Machine-learning estimates, not calculations

Q: What does estimated hybrid DFT (HSE06) give for a Mg–Be defect pair (Mg_Zr–Be_i) in monoclinic zirconia (P2_1/c, monoclinic) (remark: shallow levels aren't counted)?
A: The (0/2+) CTL above the VBM is 0.81 eV.

Task: estimate the ML-estimated hybrid DFT (HSE06) result for As on Si's site next to interstitial N in alpha-quartz SiO2 (P3221) (remark: shallow levels aren't counted).
Answer: (2-/0) CTL above the VBM 5.89 eV

Task: estimate the ML-hybrid DFT (HSE06) result for La on Si's site next to interstitial O in beta-Si3N4 (P63/m) (remark: shallow levels aren't counted).
Answer: (2-/-) CTL above the VBM 3.35 eV

Task: estimate the ML-estimated hybrid DFT (HSE06) result for a Re–Si defect pair (ReSi–SiHf) in hafnon (hafnium silicate) (remark: shallow levels aren't counted).
Answer: (+/2+) CTL above the VBM 2.73 eV

Task: estimate the surrogate hybrid DFT (HSE06) result for an Ag–Si defect pair (AgLa–SiAl) in rhombohedral lanthanum aluminate (R-3c, rhombohedral) (remark: shallow levels aren't counted).
Answer: (+/2+) CTL above the VBM 0.03 eV

Task: estimate the ML-predicted hybrid DFT (HSE06) result for Sb on Mo's site next to interstitial O in 2H-MoS2 (P63/mmc) (remark: shallow levels aren't counted).
Answer: (-/0) CTL above the VBM 0.02 eV

Task: estimate the ML-estimated hybrid DFT (HSE06) result for a Sr–Cl defect pair (Sr_B–Cl_i) in hexagonal boron nitride (remark: shallow levels aren't counted).
Answer: (+/2+) CTL above the VBM 0.37 eV

Task: estimate the surrogate hybrid DFT (HSE06) result for a Pt–N defect pair (Pt_C–N_i) in 4H-silicon carbide (P6_3mc, hexagonal) (remark: shallow levels aren't counted).
Answer: (2+/3+) CTL above the VBM 0.44 eV

Task: estimate the estimated hybrid DFT (HSE06) result for an I–K defect pair (I_O–K_i) in theta-alumina (remark: shallow levels aren't counted).
Answer: (0/2+) CTL above the VBM 5.44 eV

Q: What does ML-estimated hybrid DFT (HSE06) give for a B–Sc defect pair (BHf–ScHf) in m-hafnium oxide (remark: shallow levels aren't counted)?
A: The (2-/0) CTL above the VBM is 1.33 eV.

Q: What does surrogate hybrid DFT (HSE06) give for a Fe–La defect pair (FeTi–LaTi) in rutile titanium dioxide (remark: shallow levels aren't counted)?
A: The (2-/-) CTL above the VBM is 1.09 eV.

Q: What does ML-predicted hybrid DFT (HSE06) give for Sc on Si's site next to a vacancy of Ge in zinc-blende SiGe (F-43m) (an ordered alloy) (remark: shallow levels aren't counted)?
A: The (-/0) CTL above the VBM is 0.09 eV.

Q: What does estimated hybrid DFT (HSE06) give for a Lu–W defect pair (LuCu–WCu) in cuprite cuprous oxide (remark: shallow levels aren't counted)?
A: The (2+/3+) CTL above the VBM is 0.49 eV.

Q: What does estimated hybrid DFT (HSE06) give for a F–Li defect pair (F_O–Li_i) in rutile germanium dioxide (remark: shallow levels aren't counted)?
A: The (0/2+) CTL above the VBM is 3.65 eV.

Task: estimate the ML-predicted hybrid DFT (HSE06) result for a vacancy–F defect pair (V_Al–F_i) in aluminum arsenide (AlAs) (remark: shallow levels aren't counted).
Answer: (0/+) CTL above the VBM 0.38 eV

Q: What does surrogate hybrid DFT (HSE06) give for Mo at a substitutional site paired with vanadium at a substitutional site in germanium (Ge) (remark: shallow levels aren't counted)?
A: The (0/+) CTL above the VBM is 0.48 eV.